These calculated values have been blurred a little, so none is exact

Within approximate hybrid DFT (HSE06), the (Ti_Ga + F_O) complex in β-gallium oxide (C2/m, No. 12) is found to have a transition level ε(1+/2+) measured down from the CBM of 1.63 eV.